InGaP (87.5% In)/In$_{0.9375}$Al$_{0.0625}$As$_{0.25}$P$_{0.75}$ interface on a (001) InP substrate | ML-HSE06+SOC (remark: this method failed a lab check) | conduction band step from In$_{0.875}$Ga$_{0.125}$P to In$_{0.9375}$Al$_{0.0625}$As$_{0.25}$P$_{0.75}$ -0.05 eV
GaP0.1875Sb0.8125/InAs0.5625P0.4375 on AlAs0.5Sb0.5(001) | ML-HSE06+SOC (remark: this method failed a lab check) | conduction band step from GaP$_{0.1875}$Sb$_{0.8125}$ to InAs$_{0.5625}$P$_{0.4375}$ -0.69 eV
GaAs0.5625Sb0.4375/In0.875Ga0.125As0.5625P0.4375 on GaAs0.375Sb0.625(110) | ML-HSE06+SOC (remark: this method failed a lab check) | conduction band step from GaAs$_{0.5625}$Sb$_{0.4375}$ to In$_{0.875}$Ga$_{0.125}$As$_{0.5625}$P$_{0.4375}$ -0.23 eV
SiGe (28.125% Ge)/GeSn (6.25% Sn) interface on a (001) Si$_{0.5}$Ge$_{0.5}$ substrate | ML-HSE06+SOC (remark: this method failed a lab check) | conduction band step from Si$_{0.71875}$Ge$_{0.28125}$ to Ge$_{0.9375}$Sn$_{0.0625}$ 0.39 eV
InGaAs (62.5% In)/AlSb interface on a (001) InP substrate | ML-HSE06+SOC (remark: this method failed a lab check) | conduction band step from In$_{0.625}$Ga$_{0.375}$As to AlSb 0.93 eV
SiGe (12.5% Ge)/Si$_{0.71875}$Ge$_{0.15625}$Sn$_{0.125}$ interface on a (001) Si substrate | ML-HSE06+SOC (remark: this method failed a lab check) | conduction band step from Si$_{0.875}$Ge$_{0.125}$ to Si$_{0.71875}$Ge$_{0.15625}$Sn$_{0.125}$ -0.02 eV
In$_{0.3125}$Ga$_{0.6875}$As$_{0.5625}$Sb$_{0.4375}$/InAlN (37.5% In) interface on a (001) In$_{0.25}$Al$_{0.75}$As substrate | ML-HSE06+SOC (remark: this method failed a lab check) | conduction band step from In$_{0.3125}$Ga$_{0.6875}$As$_{0.5625}$Sb$_{0.4375}$ to In$_{0.375}$Al$_{0.625}$N 0.03 eV
AlN/In0.1875Al0.8125N on ZnO(0001) | ML-HSE06+SOC (remark: this method failed a lab check) | conduction band step from AlN to In$_{0.1875}$Al$_{0.8125}$N -0.96 eV
InAs/In$_{0.25}$Al$_{0.75}$P$_{0.5}$Sb$_{0.5}$ interface on a (001) InP substrate | ML-HSE06+SOC (remark: this method failed a lab check) | conduction band step from InAs to In$_{0.25}$Al$_{0.75}$P$_{0.5}$Sb$_{0.5}$ 1.00 eV
CdTe/Hg$_{0.5}$Mg$_{0.5}$S$_{0.125}$Se$_{0.125}$Te$_{0.75}$ interface on a (001) CdTe substrate | ML-HSE06+SOC (remark: this method failed a lab check) | conduction band step from CdTe to Hg$_{0.5}$Mg$_{0.5}$S$_{0.125}$Se$_{0.125}$Te$_{0.75}$ -0.36 eV
GaSb/Zn0.1875Cd0.8125Se on GaP(001) | ML-HSE06+SOC (remark: this method failed a lab check) | conduction band step from GaSb to Zn$_{0.1875}$Cd$_{0.8125}$Se -0.44 eV
In0.625Ga0.375As0.5625P0.4375/Zn0.5Mg0.5Se0.625Te0.375 on InP(001) | ML-HSE06+SOC (remark: this method failed a lab check) | conduction band step from In$_{0.625}$Ga$_{0.375}$As$_{0.5625}$P$_{0.4375}$ to Zn$_{0.5}$Mg$_{0.5}$Se$_{0.625}$Te$_{0.375}$ 0.83 eV
In$_{0.625}$Ga$_{0.375}$As$_{0.6875}$P$_{0.3125}$/MgSe interface on a (110) GaAs substrate | ML-HSE06+SOC (remark: this method failed a lab check) | conduction band step from In$_{0.625}$Ga$_{0.375}$As$_{0.6875}$P$_{0.3125}$ to MgSe 0.64 eV
GaAsSb (37.5% Sb)/AlGaAs (6.25% Al) interface on a (110) AlAs$_{0.25}$P$_{0.75}$ substrate | ML-HSE06+SOC (remark: this method failed a lab check) | conduction band step from GaAs$_{0.625}$Sb$_{0.375}$ to Al$_{0.0625}$Ga$_{0.9375}$As 0.23 eV
GaSb/In0.4375Al0.5625As0.5Sb0.5 on In0.84Al0.16As(001) | ML-HSE06+SOC (remark: this method failed a lab check) | conduction band step from GaSb to In$_{0.4375}$Al$_{0.5625}$As$_{0.5}$Sb$_{0.5}$ -0.04 eV
InGaP (12.5% In)/GaAs interface on a (110) GaAs substrate | ML-HSE06+SOC (remark: this method failed a lab check) | conduction band step from In$_{0.125}$Ga$_{0.875}$P to GaAs -0.18 eV